| Compound | Functional | Remark | n-type barrier height [eV] |
|---|---|---|---|
| P21/m ZrTe3(001)/Pnma Sr2Ge(100) interface | ML-r2SCAN+rVV10 with HSE06 band edges | this method failed a lab check | 0.7 |